Values estimated by a neural network for real and hypothetical materials (not calculations)

ML-r2SCAN run on amorphous La₁₂Nb₁₁.₃Zr₆.₇Pb₅.₃O₆₄.₈ (remark: a learned potential made the glass) finished: static relative permittivity = 23
ML-r2SCAN run on CuHf₆O₁₃ (P-1), temperature: 300 finished: average LTC at room temperature excluding isotope scattering, from r2SCAN Boltzmann transport calculations = 5 W/(m·K)
ML-r2SCAN+rVV10 run on amorphous Nb₂₀.₉Ta₅.₂Hf₂.₉O₇₁ (remark: a learned potential made the glass) finished: density (d) = 5.1 g/cm3
ML-r2SCAN run on RuRh₄Pd (P-6c2) finished: bulk modulus = 269 GPa
ML-r2SCAN run on Ta₉S₁₆ (P6₃mc) finished: E_form = -1.2 eV atom⁻¹
ML-HSE06 with spin–orbit coupling run on HgₓCd₁₋ₓTe (x = 0.6875)/MgTe heterojunction (substrate: CdTe(110)) (remark: this method failed a lab check) finished: ΔEc (second layer relative to the first layer) = 1.7 eV
ML-r2SCAN with HSE06 band edges run on AlGaN₂(000-1)/NbS interface (remark: this method failed a lab check) finished: n-type barrier height = 2.0 eV
ML-r2SCAN+rVV10 run on Cs₄HgCdSn₂ (Pmma) finished: shear modulus G = 6 GPa
ML-r2SCAN run on Ca₂MgTa₃Nb₆ (P6₃/mmc) finished: predicted bandgap energy = 0.0 eV
ML-r2SCAN+rVV10 with HSE06 band edges run on Li₂AlBS₄ (I-4), B-site Be (Be(B)), growth conditions most conducive to defect formation (remark: further charges may be stable) finished: formation energy with the Fermi level at midgap = 0.1 eV
ML-RPBE run on CH3CsN2O (P212121), (010) surface finished: H adsorption energy (RPBE) = 1.0 eV
ML-r2SCAN+rVV10 with HSE06 band edges run on Ba₂GeSe₄ (Ama2), Se interstitial (Seᵢ) (remark: further charges may be stable) finished: trap level Et − Ev (+1/0) = 0.6 eV